# Learned estimates of DFT results (not calculations)

ML-r²SCAN run on Ba3Tc2O8 [R-3m], at 300 K finished: lattice part of the thermal conductivity along c = 0.9 W m-1 K-1
ML-r2SCAN+rVV10 run on a-Nb₀.₃₃Sb₀.₁₄Te₀.₄Se₀.₁₃ (remark: a learned potential made the glass) finished: mean bond distance = 2.72 Å
ML-r²SCAN run on O9 Pb1 Si4 [C2, No. 5] finished: maximum e31,f = 1.0 C/m²
ML-r2SCAN+U run on Ag3 Fe2 O7 [I4/mmm, No. 139] finished: second-order elastic constant C13 = 113 GPa
ML-r2SCAN+U run on SrMgCo2F8 [P2/m] finished: Young's modulus = 75 GPa
ML-r²SCAN run on Ag1 B2 O6 Sr1 [R3̄, No. 148] finished: second-order elastic constant C11 = 195 GPa
ML-vdW-DF-cx run on Ca18Ga17TlSe18S27 [P3m1] finished: magnetic moment = 0.00 μB/atom
ML-r²SCAN run on Hf2Co3Pd3 [Pmmm] finished: density of states at the Fermi level = 0.36 per eV per atom